Estimates, from a fitted model

# ML-estimated Debye temperature [K]; ML-estimated thermal conductivity [W m⁻¹ K⁻¹]; ML-estimated highest phonon frequency [wavenumbers]; ML-estimated compression modulus [gigapascals]
CrSiS3 (space group R-3) = 346, 2.83, 619, 42.2
CaC3 = 419, 23.0, 2108, 68
Mn1.65Sn2.35 = 268, 7.9, 212, 64
V0.98Cr0.02AlCo2 = 513, 21.3, 331, 202
Mn2SnPt = 233, 8.1, 201, 116
ErCu2Sn = 283, 30.1, 189, 95
La0.95Ce0.05Ni0.84Bi2.04 = 190, 9.5, 169, 73
Er0.66Ho0.34 = 187, 9.2, 133, 43.5
Fe1.3Rh0.7 = 369, 57, 258, 174
TiNiAs = 385, 5.3, 316, 151
Ce2Nb2AuO = 219, 3.60, 382, 115
Au0.22Pd0.78Te2 = 203, 12.9, 183, 63
HoC4P12 = 363, 6.1, 1107, 45.1
Li1.1In0.9 = 269, 44.7, 326, 36.4
V3N5 = 632, 15.3, 876, 186
GeTiHf = 346, 16.9, 300, 132
Na2LaNb2O7 = 450, 1.70, 841, 97
MgCu2P2 = 343, 14.9, 385, 90
La3Ge2 = 216, 1.08, 172, 54
BaSi3Au = 353, 28.5, 342, 81
TmAgS2 = 223, 1.12, 290, 65
BaCr2As1.94P0.06 = 267, 8.0, 289, 58
Zr0.03B2Mo0.97 = 770, 70, 877, 297
Y3Ti2CuAs3Pt3 = 280, 2.96, 264, 131